# Estimates from a network trained on simulations for known or invented materials

an amorphous SiO$_2$/HfO$_2$ gate stack with 75% Gd–25% Ga oxide dipole layer was studied in ML-DFT (r2SCAN) (remark: a learned potential made the glass; this method failed a lab check; the HfO2 is largely crystalline), where its threshold voltage shift ΔV$_{th}$ equals -0.35 V.
Within ML-DFT (r2SCAN), an amorphous SiO$_2$/HfO$_2$ gate stack with 50% Lu–50% Gd oxide dipole layer (remark: a learned potential made the glass; this method failed a lab check; the HfO2 is largely crystalline) is found to have a threshold voltage shift ΔV$_{th}$ of -0.34 V.
Within ML-DFT (r2SCAN), an amorphous SiO$_2$/HfO$_2$ gate stack with 75% Mg–25% Li oxide dipole layer (remark: a learned potential made the glass; this method failed a lab check; the HfO2 is largely crystalline) is found to have a threshold voltage shift ΔV$_{th}$ of -0.53 V.
Within ML-DFT (r2SCAN), an amorphous SiO$_2$/HfO$_2$ gate stack with 75% Ce–25% Ra oxide dipole layer (remark: a learned potential made the glass; this method failed a lab check; the HfO2 is largely crystalline) is found to have a threshold voltage shift ΔV$_{th}$ of -0.63 V.
an amorphous SiO$_2$/HfO$_2$ gate stack with 50% Bi–50% Sr oxide dipole layer was studied in ML-DFT (r2SCAN) (remark: a learned potential made the glass; this method failed a lab check; the HfO2 is largely crystalline), where its threshold voltage shift ΔV$_{th}$ equals -1.04 V.
an amorphous SiO$_2$–HfO$_2$ dielectric stack incorporating an interlayer of terbium oxide was studied in ML-DFT (r2SCAN) (remark: a learned potential made the glass; this method failed a lab check; the HfO2 is largely crystalline), where its threshold voltage shift ΔV$_{th}$ equals -0.41 V.
an amorphous SiO$_2$/HfO$_2$ gate stack with 50% Ca–50% Sc oxide dipole layer was studied in ML-DFT (r2SCAN) (remark: a learned potential made the glass; this method failed a lab check; the HfO2 is largely crystalline), where its threshold voltage shift ΔV$_{th}$ equals -0.52 V.
an amorphous SiO$_2$/HfO$_2$ gate stack with 50% Gd–50% La oxide dipole layer was studied in ML-DFT (r2SCAN) (remark: a learned potential made the glass; this method failed a lab check; the HfO2 is largely crystalline), where its threshold voltage shift ΔV$_{th}$ equals -0.56 V.
Within ML-DFT (r2SCAN), amorphous SiO2/HfO2 with an oxide layer of 75% Ra and 25% Sr (remark: a learned potential made the glass; this method failed a lab check; the HfO2 is largely crystalline) is found to have a threshold voltage shift ΔV$_{th}$ of -1.19 V.
Within ML-DFT (r2SCAN), amorphous SiO2/HfO2 with an oxide layer of 75% U and 25% Bi (remark: a learned potential made the glass; this method failed a lab check; the HfO2 is largely crystalline) is found to have a threshold voltage shift ΔV$_{th}$ of -0.32 V.
Within ML-DFT (r2SCAN), an amorphous SiO$_2$/HfO$_2$ gate stack with 50% B–50% Tm oxide dipole layer (remark: a learned potential made the glass; this method failed a lab check; the HfO2 is largely crystalline) is found to have a threshold voltage shift ΔV$_{th}$ of -0.19 V.
the a-SiO$_2$/yttrium oxide/a-HfO$_2$ heterostructure with an interlayer cation sheet density of 3.6×10¹⁴ cm⁻² was studied in ML-DFT (r2SCAN) (remark: a learned potential made the glass; this method failed a lab check; the HfO2 is largely crystalline), where its threshold voltage shift ΔV$_{th}$ equals -0.39 V.